Properties predicted by machine learning for real and hypothetical materials.

1. CaIr3Ga2 (P6/mmm, hexagonal): ML-DFT-r2SCAN formation energy from the elements -0.55 eV atom⁻¹
2. SrLa2TeO6 (Pna21): ML-DFT-r2SCAN formation energy from the elements -2.82 eV atom⁻¹
3. amorphous Ge20As17Te63: an ML model of a learned potential density 5.25 g/cc
4. Bi2SO5 (C2, monoclinic): ML-r²SCAN+rVV10, averaged at 300 K average effective mass of holes 1.15 m_0
5. Nb6C5N (C2/m, monoclinic): ML-DFT-r2SCAN formation energy from the elements -0.76 eV atom⁻¹
6. GeSeS (Pnna, orthorhombic), (010) facet, from the bulk band edges: ML-DFT-HSE06 ionization potential 6.65 eV
7. amorphous Co49Na21Ge15Si15 oxide: ML-r²SCAN+rVV10 (remark: a learned potential made the glass) density 3.98 g/cc
8. BaIrO4(OH)·H2O (P-1): ML-DFT-r2SCAN me* 9.8 m_0
9. HfPt5In2 (I4/mmm, tetragonal): ML-DFT-r2SCAN bulk elastic modulus 192 GPa
10. Au2Pb on 6H-SiC(000-1): ML-r²SCAN with HSE06 band edges (remark: this method failed a lab check) ΦBn 1.15 eV
11. NaSnBO3 (P-6): ML-r²SCAN+U and HSE06 static relative permittivity 7.8
12. VIr on Cd2SeTe(001): ML-DFT-r2SCAN interfacial energy 1.30 J/m²